# Estimates from a network trained on simulations for real and hypothetical materials (not first-principles results)

| Crystal | Symmetry | System | Method | Remark | Result |
|---|---|---|---|---|---|
| IrRh₂S₆ | C2/m | - | ML-r²SCAN | - | bulk modulus 135 GPa |
| Sr₄Ge₃P₃Pd₂ | Fddd | - | ML-r²SCAN | - | estimated band gap 0.00 eV |
| GaInTeSe | Cmc2₁ | - | ML-r²SCAN+rVV10 | - | estimated band gap 0.94 eV |
| crystalline IrAl/a-Al₂O₃ | - | - | ML-r²SCAN | a learned potential made the glass; this method failed a lab check | effective work function 4.46 eV |
| Mg₀.₁₈₇₅Cd₀.₀₆₂₅Zn₀.₇₅O/Ga₀.₈₁₂₅Al₀.₁₈₇₅N heterojunction on a (0001) GaN substrate | - | - | ML-HSE06 with spin–orbit coupling | this method failed a lab check | hole barrier from the first layer into the second 0.10 eV |
| Al₄SrBaO₈ | P2₁ | Taᵢ | an ML model of the study of a defect (r²SCAN, against HSE06's band edges) | further charges may be stable | defect's formation energy in mid-gap, under the growth that favours it 1.54 eV |
| Pm-3m ScAl3(110) on Pmn21 Cu2CdSiSe4(010) | - | - | ML-r²SCAN+rVV10 with HSE06 band edges | this method failed a lab check | electron barrier 0.44 eV |
| TiCdTeO₆ | P312 | Si_Ti | ML-r²SCAN with HSE06 band edges | further charges may be stable | transition level above valence band (0/-1) 3.81 eV |